Rough figures, taken from calculations and perturbed at random

* HZO (HfZrO<sub>4</sub>) [Pc], (F<sub>O</sub> + C<sub>O</sub>) complex, ordered mixed crystal: approximate HSE06 hybrid DFT (remark: the host may rearrange around C_O–F_O(+7); C_O–F_O(+7) may not be converged; the host may rearrange around C_O–F_O(+5)) transition level ε(7+/5+) measured from the VBM 2.09 eV
* hafnium oxide (HfO<sub>2</sub>) [Pca2<sub>1</sub>], (Sr<sub>Hf</sub> + C<sub>O</sub>) complex: approximate HSE06 hybrid DFT (remark: C_O–Sr_Hf(+5) has rearranged away from the named sites; C_O–Sr_Hf(+5) may not be converged; C_O–Sr_Hf(+4) has rearranged away from the named sites; C_O–Sr_Hf(+4) may not be converged) transition level ε(5+/4+) measured from the VBM 0.84 eV
* alpha-alumina, (Cu<sub>i</sub> + Zn<sub>Al</sub>) complex: approximate HSE06 hybrid DFT (remark: the host may rearrange around Zn_Al–Cu_i(-2); Zn_Al–Cu_i can rearrange into a lower defect) transition level ε(0/2-) measured from the VBM 7.57 eV
* 2H-aluminum nitride, (Li<sub>Al</sub> + Ca<sub>Al</sub>) complex: approximate HSE06 hybrid DFT transition level ε(2-/3-) measured from the VBM 2.61 eV
* 4H-silicon carbide [P6<sub>3</sub>mc], (Cl<sub>C</sub> + As<sub>Si</sub>) complex: approximate HSE06 hybrid DFT (remark: As_Si–Cl_C(+4) may not be converged) transition level ε(4+/3+) measured from the VBM 0.21 eV
* diamond cubic silicon, (Pt<sub>Si</sub> + Bi<sub>Si</sub>) complex: approximate HSE06 hybrid DFT (remark: Bi_Si–Pt_Si(-1) has rearranged away from the named sites; Bi_Si–Pt_Si(-2) has rearranged away from the named sites; at or just beyond a band edge in HSE06) transition level ε(-/2-) measured from the VBM 1.19 eV